Machine-learning estimates, not calculations

compound & symmetry & system & functional & remark & result \\
\hline
SiC & - & As_i carrying total charge +1, 4H & ML-estimated r2SCAN & - & long-range migration barrier 2.28 eV \\
wurtzite GaN & - & Ti_Ga substitutional defect immediately neighbouring the Ge_Ga substitutional defect & ML-predicted HSE06 & - & binding energy (positive if they attract) (Fermi level at mid-gap) -0.44 eV \\
ferroelectric orthorhombic HfO2 & - & one Ta atom in place of a host Hf atom and interstitial Fe on neighbouring sites & ML-HSE06 & - & energy gain upon Ta_Hf(+1) + Fe_i(+4) → Ta_Hf–Fe_i(+5) -0.48 eV \\
BN & F-43m & one C atom in place of a host N atom with an interstitial Li atom as its nearest neighbour & ML-estimated HSE06 & shallow levels aren't counted & transition level above valence band (+1/0) 0.24 eV \\